Calculated results with some random noise added

crystal  symmetry  system  functional  remark  result
cubic diamond (C)  -  (P(C)–Sn(C)) defect complex  approximate HSE  -  complex binding energy (> 0 is attractive) for P(C)[+] + Sn(C)[0] -> (P(C)-Sn(C))[+] -2.71 eV
quartz (O₂Si)  P3₂21, No. 154  (Mg(Si)–Sn(Si)) defect complex  approximate HSE  the host may rearrange around Mg_Si–Sn_Si(+2); the host may rearrange around Mg_Si–Sn_Si(0)  (2+/0) CTL below the CBM 7.25 eV
α-quartz GeO₂  -  Be hopping between interstitial positions, charge state +2  approximate r²SCAN  -  barrier to migration in the [0 0 1] direction 0.27 eV
HfO2  Pca21  C on O's site next to C on O's site  approximate HSE  a level of C_O–C_O may be missing  (0/-) CTL below the CBM 1.97 eV
diamond cubic Si  Fd-3m, No. 227  (Bi(Si)–S(Si)) defect complex  approximate HSE  -  (+/0) CTL above the VBM 1.27 eV
2H-AlN  -  (Be(Al)–Ge(Al)) defect complex  approximate HSE  -  (+/0) CTL above the VBM 0.94 eV
c-In₂O₃  -  (Al(In)–N(O)) defect complex  approximate HSE  -  (+/0) CTL above the VBM 1.65 eV
3C-SiC  F-43m  P on Si's site next to a vacancy of C  approximate HSE  -  complex binding energy (> 0 is attractive) for P(Si)[+] + V(C)[0] + e⁻ -> (P(Si)-V(C))[0] 0.78 eV
alpha-Al2O3  R-3c  Ge on Al's site next to La on Al's site  approximate HSE  -  (3+/2+) CTL above the VBM -0.22 eV
B1 MgO  -  (Al(Mg)–V(Mg)) defect complex  approximate HSE  -  (2+/+) CTL above the VBM 0.03 eV
β-N₄Si₃  -  (Hf(Si)–P(Si)) defect complex  approximate HSE  some electrons of Hf_Si–P_Si(-5) may be the host's own; Hf_Si–P_Si(-5) may not be converged; some electrons of Hf_Si(-2) may be the host's own; some electrons of P_Si(-3) may be the host's own  complex binding energy (> 0 is attractive) for Hf(Si)[2-] + P(Si)[3-] -> (Hf(Si)-P(Si))[5-] 0.73 eV
α-GaN  -  (In(Ga)–Gaᵢ) defect complex  approximate HSE  -  complex binding energy (> 0 is attractive) for E_F at the VBM 0.25 eV